## Gd2O2(SO4) (C2/c)
ML-HSE06 hybrid DFT results
remark: without LO-TO splitting
highest-frequency Γ mode without LO–TO splitting: 1198 cm-1

## RbNa3Li12Si4O16 (I4/m)
ML-r2SCAN meta-GGA results
remark: without LO-TO splitting
highest-frequency Γ mode without LO–TO splitting: 980 cm-1

## BaCa3GeIrO12 (Pmc21)
ML-r2SCAN meta-GGA results
remark: without LO-TO splitting
highest-frequency Γ mode without LO–TO splitting: 853 cm-1

## C5H9NO2 (P212121)
ML-r2SCANh results
remark: without LO-TO splitting
highest-frequency Γ mode without LO–TO splitting: 3307 cm-1

## Na2TiO3 (Pca21)
ML-r2SCAN+U results
remark: without LO-TO splitting
highest-frequency Γ mode without LO–TO splitting: 839 cm-1

## Y3BeInS7 (P63)
ML-r2SCAN meta-GGA results
remark: without LO-TO splitting
highest-frequency Γ mode without LO–TO splitting: 522 cm-1

## BiFeBr6 (R-3)
ML-r2SCAN+U results
remark: without LO-TO splitting
highest-frequency Γ mode without LO–TO splitting: 231 cm-1

## SnPbS4 (P1)
ML-r2SCAN meta-GGA results
remark: without LO-TO splitting
highest-frequency Γ mode without LO–TO splitting: 368 cm-1

## Ag2HgSiO2S2 (C2)
ML-r2SCAN meta-GGA results
remark: without LO-TO splitting
highest-frequency Γ mode without LO–TO splitting: 884 cm-1

## Mn8V3Fe6S28 (Cm)
ML-r2SCAN meta-GGA results
remark: without LO-TO splitting
highest-frequency Γ mode without LO–TO splitting: 391 cm-1

## WHgS4 (P-6m2)
ML-r2SCAN+rVV10 results
remark: without LO-TO splitting
highest-frequency Γ mode without LO–TO splitting: 461 cm-1

## FrLaBrF3 (P-1)
ML-r2SCAN meta-GGA results
remark: without LO-TO splitting
highest-frequency Γ mode without LO–TO splitting: 381 cm-1

## FrHgAuI3Br3 (C2/m)
ML-r2SCAN+rVV10 results
remark: without LO-TO splitting
highest-frequency Γ mode without LO–TO splitting: 233 cm-1

## Ca3PBr3 (Pm-3m)
ML-r2SCAN+rVV10 results
remark: without LO-TO splitting
highest-frequency Γ mode without LO–TO splitting: 260 cm-1

## PrZnSn (P63/mmc)
ML-r2SCAN meta-GGA results
remark: without LO-TO splitting
highest-frequency Γ mode without LO–TO splitting: 188 cm-1

## Dion–Jacobson layered perovskite CsLaNb2O7
ML-r2SCAN meta-GGA results
remark: without LO-TO splitting
highest-frequency Γ mode without LO–TO splitting: 926 cm-1

## Mg2GeO2S2 (P21/m)
ML-r2SCAN meta-GGA results
remark: without LO-TO splitting
highest-frequency Γ mode without LO–TO splitting: 737 cm-1

## Sc2MnCrCl12 (C2)
ML-r2SCAN+U+rVV10 results
remark: without LO-TO splitting
highest-frequency Γ mode without LO–TO splitting: 369 cm-1

## Bi2ZnS4 (C2/m)
ML-r2SCAN meta-GGA results
remark: without LO-TO splitting
highest-frequency Γ mode without LO–TO splitting: 316 cm-1

## C38H18O12S2 (P-1)
ML-r2SCAN+rVV10 results
remark: without LO-TO splitting
highest-frequency Γ mode without LO–TO splitting: 3184 cm-1

## SrPb(AsO3)2 (P21/c)
ML-r2SCAN+U results
remark: without LO-TO splitting
highest-frequency Γ mode without LO–TO splitting: 837 cm-1

## Y3VO6 (Ia-3)
ML-r2SCAN meta-GGA results
remark: without LO-TO splitting
highest-frequency Γ mode without LO–TO splitting: 609 cm-1

## TeSe2O6 (P21)
ML-r2SCAN meta-GGA results
remark: without LO-TO splitting
highest-frequency Γ mode without LO–TO splitting: 865 cm-1

## TiMg2O4 (Fd-3m)
ML-r2SCAN+U results
remark: without LO-TO splitting
highest-frequency Γ mode without LO–TO splitting: 787 cm-1

## CaZrWO6 (P-31c)
ML-r2SCAN meta-GGA results
remark: without LO-TO splitting
highest-frequency Γ mode without LO–TO splitting: 789 cm-1

## SrCaZnSb2 (P21)
ML-r2SCAN+rVV10 results
remark: without LO-TO splitting
highest-frequency Γ mode without LO–TO splitting: 227 cm-1

## RaCu3O4 (Cmmm)
ML-PBEsol+U results
remark: without LO-TO splitting
highest-frequency Γ mode without LO–TO splitting: 596 cm-1

## Li3PS3 (P213)
ML-r2SCAN meta-GGA results
remark: without LO-TO splitting
highest-frequency Γ mode without LO–TO splitting: 540 cm-1

## MoNi3 (P63/mmc)
ML-r2SCAN meta-GGA results
remark: without LO-TO splitting
highest-frequency Γ mode without LO–TO splitting: 271 cm-1

## MgFeO(PO4) (Cc)
ML-r2SCAN+U results
remark: without LO-TO splitting
highest-frequency Γ mode without LO–TO splitting: 1092 cm-1

## BaCa2LuSbO7 (P21/m)
ML-r2SCANh results
remark: without LO-TO splitting
highest-frequency Γ mode without LO–TO splitting: 736 cm-1

## LaScO3 (R3c)
ML-r2SCAN meta-GGA results
remark: without LO-TO splitting
highest-frequency Γ mode without LO–TO splitting: 682 cm-1